Machine-learning estimates, not calculations

Task: estimate the estimated HSE06 result for Mn on Al's site next to Zn on Al's site in wurtzite AlN.
Answer: binding energy of the +1 complex 0.92 eV